ML estimates for known or invented materials

Crystal; Symmetry; Functional; Predicted band gap [eV]
Y2Be6V6Fe2Re3; R-3m, #166; ML-DFT-r2SCAN; 0.00